Output of a DFT surrogate for possibly hypothetical materials (not simulated directly).

C4N4Te (#19) was studied in ML-r2SCAN+rVV10, where its electron band mass equals 3.1 m₀. Cs8Na7Ca2Tl3Au16 (#6) was studied in ML-r²SCAN, where its G equals 8.8 GPa. Cu2CdGeSe4 (copper cadmium germanium selenide) (#82) was studied in ML-r2SCAN+rVV10, where its mean linear CTE at 300 K equals 9.0 ppm/°C. Within ML-r²SCAN, the interface between Ru3Co and amorphous HfO2, with 2 O/nm² at the interface (remark: a learned potential made the glass; this method failed a lab check) is found to have an eWF of 4.66 eV. Within ML-r2SCAN+rVV10, KGe3SbTe5 (#160) is found to have a directionally averaged lattice thermal conductivity κl at 300 K for a monoisotopic composition (Peierls–Boltzmann equation, r2SCAN) of 0.82 W/(m K). Within ML-HSE06, MnP2Se2S2 (#157) is found to have an estimated bandgap energy of 1.62 eV. Within ML-r2SCAN+rVV10, ScAs (scandium arsenide) (#186) (temperature: 300) is found to have a directionally averaged lattice thermal conductivity κl at 300 K for a monoisotopic composition (Peierls–Boltzmann equation, r2SCAN) of 19.0 W/(m K). Bi in the Pt matrix (T = 550 K) was studied in ML-r²SCAN, where its free energy of grain boundary segregation equals -0.72 eV.